Estimates for ideal, clean interfaces

Formula; Method; Remark; Result
P63/mmc Re(10-11) on P-3m1 CaMg2N2(10-11); ML-estimated r2SCAN+rVV10; this method failed a lab check: work of separation; interface separation energy 1.87 J m⁻²
P-62m TaN(11-20) on Pnma YAlO3(001); ML-estimated r2SCAN+rVV10; this method failed a lab check: work of separation; interface separation energy 1.67 J m⁻²
film of P6_3/mmc RhTe(10-10) on I-42d CuInSe2(110); ML-estimated r2SCAN+rVV10; this method failed a lab check: work of separation; interface separation energy 0.84 J m⁻²
Y2Si2O7(111)–Bi(0001) interface; ML-estimated r2SCAN+rVV10; this method failed a lab check: a work of adhesion's change between two substrates; work of interfacial separation per unit area 0.35 J m⁻²
film of R-3 NiTiO3(0001) on P-3m1 ZrSe2(0001); ML-estimated r2SCAN+rVV10; -; interface separation energy 0.66 J m⁻²
film of P6_3/m Nb3S4(11-20) on Pmmn Cu3Al(100); ML-estimated r2SCAN+rVV10; -; interface separation energy 1.19 J m⁻²
Pm-3m LaCd(110) on P4/nmm ZrSiS(001); ML-estimated r2SCAN+rVV10; -; interface separation energy 1.43 J m⁻²
film of P6_3/mmc Ti3SiC2(0001) on R3m NiS(11-20); ML-estimated r2SCAN+rVV10; -; interface separation energy 4.03 J m⁻²
P4/mmm MnIr(112) on Fm-3m CdF2(110); ML-estimated r2SCAN+rVV10; this method failed a lab check: work of separation; interface separation energy 1.88 J m⁻²
film of P6_3/mcm Nb5N6(10-10) on Im-3m Cr(110); ML-estimated r2SCAN+rVV10; -; interface separation energy 3.65 J m⁻²
film of P-3m1 Ni2In3(10-10) on Pnma Sr2Sn(001); ML-estimated r2SCAN+rVV10; this method failed a lab check: work of separation; interface separation energy 1.67 J m⁻²
Cmcm TiSi2(010) on Fm-3m KI(100); ML-estimated r2SCAN+rVV10; this method failed a lab check: work of separation; interface separation energy 0.52 J m⁻²